Surrogate-model predictions for known or invented materials (not simulated directly):

[ML-r2SCAN with HSE06 band edges] ScNi/AlN(0001) contact (remark: this method failed a lab check): Schottky barrier to the conduction band = 2.8 eV
[ML-r2SCAN+rVV10] a-Bi0.32Si0.26Se0.42 (remark: a learned potential made the glass): volumetric mass density = 5.0 g/cm3
[ML-r²SCAN] monoclinic Sc2PtGe6(111) (No. 12): specific surface energy = 1.1 J m-2
[an ML model of a dielectric-dependent hybrid + SOC] LaGa0.75Lu0.25O3/Ca0.5Pb0.5Sn0.5Ti0.5O3 heterojunction on a (001) LSAT substrate (remark: this method failed a lab check): barrier height for holes going from LaGa0.75Lu0.25O3 to Ca0.5Pb0.5Sn0.5Ti0.5O3 = -1.0 eV